compound	symmetry	method	ε$_∞$
rhombohedral HgGa$_{18}$Sb$_{18}$S	R3	ML-r²SCANh	13.8